Estimated by a model fitted to DFT

sapphire (alumina), complex of a Cu interstitial and antisite O on the Al sublattice / surrogate HSE06 (remark: shallow levels aren't counted) / (+4/+3) defect level above the top of the valence band 0.24 eV
monoclinic hafnium oxide (P2$_{1}$/c), complex of the O self-interstitial and a Lu dopant on a Hf site / ML-HSE06 (remark: shallow levels aren't counted) / (−1/−3) defect level above the top of the valence band 2.7 eV
silicon carbide (F-43m), migration of the Bi$_\text{Si}$–V$_\text{Si}$ pair, 3C, +2 charge state / ML-r2SCAN / migration barrier 6.6 eV
silicon, complex of a substitutional Pd impurity and a substitutional N impurity / estimated HSE06 / pairing energy ((N$_\text{Si}$–Pd$_\text{Si}$)′ from N$_\text{Si}^{×}$ + Pd$_\text{Si}$′, positive = bound) 1.78 eV
alpha-quartz silica (P3$_{2}$21), complex of a Na interstitial and a Na dopant on a Si site / ML-estimated HSE06 (remark: shallow levels aren't counted) / (+1/0) defect level above the top of the valence band 1.05 eV
zirconia (P2$_{1}$/c), migration of the Zn interstitial, monoclinic, +2 charge state / surrogate r2SCAN / migration barrier 2.26 eV
ordered Hf$_{0.5}$Zr$_{0.5}$O$_{2}$ (Pc), complex of a W dopant on a Hf site and a C dopant on a Zr site, an ordered alloy / estimated HSE06 / pairing energy ((C$_\text{Zr}$–W$_\text{Hf}$)′′′′′′′ from C$_\text{Zr}$′′′′ + W$_\text{Hf}$′′′, positive = bound) -0.3 eV
carbon (Fd-3m), complex of a substitutional O impurity and a substitutional In impurity / ML-estimated HSE06 / pairing energy ((In$_\text{C}$–O$_\text{C}$)′′ from In$_\text{C}$′ + O$_\text{C}$′, positive = bound) 3.55 eV
gallium nitride, complex of the N self-interstitial and a Mo dopant on a Ga site / ML-HSE06 (remark: shallow levels aren't counted) / (+1/0) defect level above the top of the valence band 2.13 eV
bixbyite indium oxide (Ia-3), complex of a Cr interstitial and a Mo dopant on an In site / estimated HSE06 / pairing energy ((Mo$_\text{In}$–Cr$_\text{i}$)$^{••••}$ from Mo$_\text{In}^{••}$ + Cr$_\text{i}^{••}$, positive = bound) -1.3 eV